B3 Nb2 Sb1 (Cmmm)
functional: ML-r2SCAN
transverse sound speed: 3.23 km/s

Ag4Bi5B5Rh6 (Fd-3m)
functional: ML-r2SCAN
transverse sound speed: 1.88 km/s